Estimated by a model fitted to DFT

Q: What does estimated DFT-r2SCAN give for Ta diffusing interstitially in ordered zinc-blende SiGe (1- charge state)?
A: The migration barrier is 1.99 eV.

Q: What does ML-predicted DFT-HSE06 give for Co migration by the interstitial mechanism in SiC (space group F-43m) (3C, charge +2)?
A: The migration barrier is 2.52 eV.